Machine-learning estimates (not simulated directly)

Li$_{2}$ZnF$_{4}$ (lithium zinc fluoride) [Fd$\bar{3}$m]; ML-r²SCAN+rVV10, quasi-harmonic to first order; mean linear thermal expansion at 300 K by r2SCAN 24.7 10⁻⁶/K
intermetallic CeMnGa [P4/nmm]; ML-DFT-r2SCAN; bulk modulus 56 GPa
stannite Cu₂HgSnTe₄, neutral Cu-site vacancy, Cu-rich; ML-r²SCAN+rVV10; formation energy 0.18 eV
Si0.53125Ge0.46875/In0.1875Al0.8125As0.625Sb0.375 on InP(001); ML-HSE06+SOC (remark: this method failed a lab check); hole barrier from the first layer into the second 0.34 eV